# Neural-network predictions for materials that may not exist (not first-principles results)

Zn5Pd4Co in P4/mmm, tetragonal, (100) facet | ML-r2SCAN | γ_surf: 1.72 J/m²
tetragonal TaAs(001)/orthorhombic LaBO3(100) stack | ML-r2SCAN+rVV10 with HSE06 band edges (remark: this method failed a lab check) | Schottky barrier height for electrons: 2.08 eV
Zn7Be5AsP7 in P-4m2, tetragonal | ML-evGW0 | estimated band gap Eg: 1.55 eV
CuLiRbPO4 in P32, trigonal | ML-r2SCAN | static k value: 7.3
HfGe2 on Si(110), with segregated Al | ML-r2SCAN | areal energy density of the interface: 0.76 J/m²
Pd4Al28Lu3Ca26 in I4/mmm, tetragonal, (112) facet | ML-r2SCAN+rVV10 | E_vac − EF: 3.00 eV
Al8Pd4Y in Pbcm, orthorhombic | ML-r2SCAN | intraband plasma frequency: 3.68 eV
SrSc2O4 in P21/c | ML-r2SCAN | lattice contribution to the thermal conductivity at 300 K (directional average, single isotope per element, r2SCAN + BTE): 2.87 W/m-K
largely disordered Tl3Cu/a-HfO2 gate stack, interfacial oxygen 7 nm⁻² | ML-r2SCAN (remark: a learned potential made the glass) | unrelaxed work of separation: 2.46 J/m²
Y in Ir at 500 K | ML-r2SCAN | ΔG_seg at grain boundaries: -1.49 eV
silicon disulfide in P21/c, monoclinic, point defect N_S, growth conditions giving the lowest defect formation energy | ML-r2SCAN with HSE06 band edges (remark: further charges may be stable) | E_form (EF at midgap): 1.73 eV
SnIrRuMn in P3m1, trigonal | ML-r2SCAN | estimated band gap Eg: 0.00 eV